Estimated by a model fitted to DFT

With ML-estimated r2SCAN+rVV10, we obtain for HoRh(110) (Pm-3m) on top of Nb<sub>5</sub>Se<sub>4</sub>(100) (I4/m) a work of separation W<sub>sep</sub> of 1.54 J/m2.
Calculations on Pnma ZrGe(001) on Im-3m Li(110) with ML-estimated r2SCAN+rVV10 yield a work of separation W<sub>sep</sub> of 1.6 J/m2.
With ML-estimated r2SCAN+rVV10, we obtain for Al(001) on an AlF<sub>3</sub>(10−10) substrate (remark: this method failed a lab check: a work of adhesion's change between two substrates) a work of separation W<sub>sep</sub> of 0.27 J/m2.
Calculations on CaCrO<sub>4</sub>(101) (I4<sub>1</sub>/amd) on top of Ba<sub>3</sub>P<sub>4</sub>(010) (Fdd2) with ML-estimated r2SCAN+rVV10 yield a work of separation W<sub>sep</sub> of 0.98 J/m2.
With ML-estimated r2SCAN+rVV10, we obtain for ScB<sub>2</sub>(11-20) (P6/mmm) on top of Bi<sub>2</sub>O<sub>2</sub>Te(112) (I4/mmm) (remark: this method failed a lab check: work of separation) a work of separation W<sub>sep</sub> of 1.82 J/m2.
With ML-estimated r2SCAN+rVV10, we obtain for Fd-3m Y2Ti2O7(100) on Fm-3m SrO(100) a work of separation W<sub>sep</sub> of 1.27 J/m2.
With ML-estimated r2SCAN+rVV10, we obtain for PaAs(100) (Fm-3m) on top of MoP<sub>2</sub>(010) (Cmc2<sub>1</sub>) a work of separation W<sub>sep</sub> of 1.65 J/m2.
With ML-estimated r2SCAN+rVV10, we obtain for Zr<sub>2</sub>Ni(110) (I4/mcm) on top of ZnSiN<sub>2</sub>(100) (Pna2<sub>1</sub>) (remark: this method failed a lab check: work of separation) a work of separation W<sub>sep</sub> of 3.15 J/m2.
With ML-estimated r2SCAN+rVV10, we obtain for CoAl(110) on a diamond-structured C(001) substrate (remark: this method failed its lab check) a work of separation W<sub>sep</sub> of 3.11 J/m2.
With ML-estimated r2SCAN+rVV10, we obtain for Re(0001) on a WB(112) substrate (remark: this method has passed no lab check, and failed one on pairs that react) a work of separation W<sub>sep</sub> of 4.99 J/m2.
With ML-estimated r2SCAN+rVV10, we obtain for BaSnO<sub>3</sub>(110) (Pm-3m) on top of AuI(001) (P4<sub>2</sub>/ncm) a work of separation W<sub>sep</sub> of 0.36 J/m2.
Calculations on Pt<sub>2</sub>Si<sub>3</sub>(0001) (P6<sub>3</sub>/mmc) on top of V<sub>2</sub>GaC(0001) (P6<sub>3</sub>/mmc) with ML-estimated r2SCAN+rVV10 yield a work of separation W<sub>sep</sub> of 4.24 J/m2.